Estimates from a network trained on simulations for known or invented materials (not calculations)

Calculations on KYTa2O7 (space group Immm) with ML-r2SCAN (remark: without LO-TO splitting) yield a highest Γ-point phonon frequency of 925 cm^-1.
Calculations on Cr substituting for Ga in AgZn2GaSe4 (space group I-42m, #121) with ML-r²SCAN with HSE06 band edges (remark: further charges may be stable) yield a (0/1+) CTL above the VBM of 0.56 eV.
With ML-r2SCAN, we obtain for the (11-22) surface of Pt2HfBi (space group P-6m2) a surface energy γ of 1.08 J m⁻².
With ML-r²SCAN with HSE06 band edges, we obtain for a Ca interstitial in Ca7Lu14TiO30 (space group P-1, #2) (growth conditions giving the lowest defect formation energy) (remark: further charges may be stable) a midgap formation energy of -0.60 eV.